compound, space group, case, theory, remark, result
Ba₇O₈₈PbTa₃₂, "P312, #149", -, ML-r2SCAN, -, static dielectric constant 26.0
AlBr₂HfI₆S₂Sb (001) surface, "P2₁/m, #11", -, ML-r2SCAN, -, surface energy σ 0.03 J/m2
monolayer GaSe on TiSe2, -, -, ML-r²SCAN+rVV10 with HSE06 band edges, this method failed a lab check, Schottky barrier height for electrons 2.05 eV
Ba₂Ge, "Pnma, #62", point defect La_Ba, ML-r²SCAN with HSE06 band edges, further charges may be stable, E(0/1+) - E_VBM 0.32 eV
"Pnnm RuP2(101) on P21/c SrNb2O6(011), fit 2", -, -, ML-r²SCAN+rVV10 with HSE06 band edges, -, valence band step from the substrate to the film 2.80 eV
Ac₃CuGa₂ (013) surface, "Pnma, #62", -, ML-RPBE, -, CO adsorption energy (RPBE) -1.40 eV
AlCuSe₄Sn, "I4̄, #82", "point defect Ga_Sn, growth conditions most conducive to defect formation", ML-r²SCAN+rVV10 with HSE06 band edges, further charges may be stable, formation energy with the Fermi level at midgap 0.16 eV
amorphous Si65Al20Y15 oxide, -, -, ML-r2SCAN, a learned potential made the glass, energy of formation (E_form) -3.08 eV per atom